{"formula": "Ba5Nb4O15", "sg": "P-3c1, #165", "case": "migration of the barium vacancy, ion charge: 2, path: the easiest", "xc": "ML-HSE06 on a learned potential's paths", "migration energy barrier [eV]": 0.84}
{"formula": "MgBe2Al3Zn2Ge4Rh12", "sg": "R-3m, #166", "xc": "ML-r2SCAN", "G [GPa]": 98}